Machine-learning estimates, not calculations

estimated r²SCAN+rVV10 gives Pm-3m FeNi3(100) on Fd-3m Gd2Ti2O7(100) (remark: this method failed a lab check: work of separation) a work of separation W_sep of 1.7 J/m^2.
estimated r²SCAN+rVV10 predicts that I41/a BaWO4(001) on Fm-3m LiCl(100) has a work of separation W_sep of 0.4 J/m^2.
estimated r²SCAN+rVV10 predicts that Pm-3m YMg(100) on P21/c Pd7Se2(10-1) has a work of separation W_sep of 4.4 J/m^2.
estimated r²SCAN+rVV10 gives the TaN (11-20) (P-6m2)/ThN (100) interface a work of separation W_sep of 2.5 J/m^2.